ScB12/GaN (0001) by ML-r2SCAN meta-GGA -> specific interfacial energy 0.4 J/m²
PtGe2/ZnTe (110) by ML-r2SCAN meta-GGA -> specific interfacial energy 0.8 J/m²
Re on Ge(001) by ML-r2SCAN meta-GGA -> specific interfacial energy 1.5 J/m²
VNi3/InGaAs2 (001) by ML-r2SCAN meta-GGA -> specific interfacial energy 0.9 J/m²
AuGa2/Si (111), with Ag segregation by ML-r2SCAN meta-GGA -> specific interfacial energy 0.7 J/m²
Hf5Si3/Si (111), with La segregation by ML-r2SCAN meta-GGA -> specific interfacial energy 0.6 J/m²
Ni2Ge on ZnS(001) by ML-r2SCAN meta-GGA -> specific interfacial energy 1.3 J/m²
Pt/N-terminated diamond (110) by ML-r2SCAN meta-GGA -> specific interfacial energy 5.1 J/m²